Estimates from a network trained on simulations for real and hypothetical materials (not first-principles results):

Calculations on the (116) surface of CdSiP2 (I-42d) (from the bulk band edges) with ML-r2SCAN meta-GGA yield an E$_{vac}$ − E$_{VBM}$ of 5.65 eV. Calculations on a Mn monovacancy in orthorhombic ScMn$_2$Ru$_3$ (#17) with ML-r²SCAN with HSE06 band edges (remark: further charges may be stable) yield a trap level E$_t$ − E$_v$ (0/1−) of 0.67 eV.